a-B2O3–Al2O3–SiO2 (61.1 mol% B2O3, 15.9 mol% Al2O3, 23 mol% SiO2) by ML-r2SCAN+rVV10 (remark: a learned potential made the glass) → density 2.05 g/cm³
a-As53Te47 by ML-r2SCAN+rVV10 (remark: a learned potential made the glass) → density 5.31 g/cm³
a-Ge46Te26As23Se5 by ML-r2SCAN+rVV10 (remark: a learned potential made the glass) → density 5.27 g/cm³
amorphous W46Sn41Fe13 oxide by ML-r2SCAN+rVV10 (remark: a learned potential made the glass) → density 6.06 g/cm³
W68Cu32 metallic glass by ML-r2SCAN (remark: a learned potential made the glass) → density 16.18 g/cm³
Fe74Sr14P12 metallic glass by ML-r2SCAN (remark: a learned potential made the glass) → density 5.99 g/cm³
a-Al0.37Y0.33B0.3O1.09N0.27 by ML-r2SCAN+rVV10 (remark: a learned potential made the glass) → density 3.72 g/cm³
a-Se45Ge38Te17 by ML-r2SCAN+rVV10 (remark: a learned potential made the glass) → density 4.67 g/cm³
amorphous Si47Fe33Al20 oxide by ML-r2SCAN+rVV10 (remark: a learned potential made the glass) → density 3.04 g/cm³
amorphous La42Zr42Si16 oxynitride with 5% N by ML-r2SCAN+rVV10 (remark: a learned potential made the glass) → density 5.44 g/cm³
a-Se37Ba34Sb29 by ML-r2SCAN+rVV10 (remark: a learned potential made the glass) → density 5.33 g/cm³
a-Te49In34As17 by ML-r2SCAN+rVV10 (remark: a learned potential made the glass) → density 5.72 g/cm³
a-Ba48Se28Sb24 by ML-r2SCAN+rVV10 (remark: a learned potential made the glass) → density 5.23 g/cm³
Fe71P14B9Ta6 metallic glass by ML-r2SCAN (remark: a learned potential made the glass) → density 8.00 g/cm³
a-La2O3–TeO2–Bi2O3 (30.7 mol% La2O3, 57.1 mol% TeO2, 12.1 mol% Bi2O3) by ML-r2SCAN+rVV10 (remark: a learned potential made the glass) → density 6.13 g/cm³
a-ZrO2-HfO2-SiO2 (molar ratio 78:18:4) by ML-r2SCAN+rVV10 (remark: a learned potential made the glass) → density 6.13 g/cm³
amorphous Ge28Si20Se23Te29 by ML-r2SCAN+rVV10 (remark: a learned potential made the glass) → density 4.50 g/cm³
amorphous C70Ti10Ta13N7 by ML-r2SCAN (remark: a learned potential made the glass) → density 6.85 g/cm³
amorphous Si25As33Te42 by ML-r2SCAN+rVV10 (remark: a learned potential made the glass) → density 4.52 g/cm³
amorphous Hf65Sn35 oxide by ML-r2SCAN+rVV10 (remark: a learned potential made the glass) → density 8.42 g/cm³
a-In2O3-SnO2-ZnO (35 mol% SnO2 and 25.2 mol% ZnO, balance In2O3) by ML-r2SCAN+rVV10 (remark: a learned potential made the glass) → density 6.65 g/cm³
a-Si0.76Ba0.24O1.46N0.2 by ML-r2SCAN+rVV10 (remark: a learned potential made the glass) → density 3.34 g/cm³
a-Al0.52B0.26Si0.16Ba0.06O0.87N0.45 by ML-r2SCAN+rVV10 (remark: a learned potential made the glass) → density 3.02 g/cm³
amorphous Zn40In40Si20 oxide by ML-r2SCAN+rVV10 (remark: a learned potential made the glass) → density 5.49 g/cm³